Estimates from a network trained on simulations for known or invented materials

Calculations on SiRh3PtSc [P6/mmm] with ML-r2SCAN yield a formation energy per atom of -0.78 eV per atom.

Calculations on an Au(111)/NaF(110) stack with ML-r²SCAN+rVV10 (remark: this method failed a lab check) yield a W_sep of 0.51 J m-2.